Estimates for ideal, clean interfaces

Pnma SrCaSn(001) on I-42d SiO2(101)
functional: surrogate r2SCAN+rVV10
work per unit area to separate the interface into two free surfaces: 2.61 J m-2

P63/mmc Mo2GaC(10-12) on Fm-3m ZrC(100)
functional: surrogate r2SCAN+rVV10
work per unit area to separate the interface into two free surfaces: 2.09 J m-2

Pm-3m Cu3Au(100) on I4/mcm Fe2B(211)
functional: surrogate r2SCAN+rVV10
work per unit area to separate the interface into two free surfaces: 3.68 J m-2

hexagonal Cd(0001) grown on orthorhombic Nb2C(100)
functional: surrogate r2SCAN+rVV10
work per unit area to separate the interface into two free surfaces: 2.75 J m-2